Machine-learning estimates for real and hypothetical materials.

Formula, Space group, System, Theory, Remark, Result
lithium holmium oxide LiHoO₂, P2₁/c, -, ML-r²SCAN, without LO-TO splitting, highest phonon wavenumber at q = 0 (without LO–TO splitting) 646 cm^-1
Nb2Ga, P-62m, -, ML-r²SCAN, -, estimated VBM–CBM gap 0.00 eV
C₂GeRu, I4̄2d, carbon on the germanium site, ML-HSE06, further charges may be stable, ε(0/-1) − Ev 1.14 eV
amorphous 69ZrO₂-15TiO₂-16HfO₂ (mol%), -, -, ML-r²SCAN, a learned potential made the glass, low-frequency dielectric constant 23.7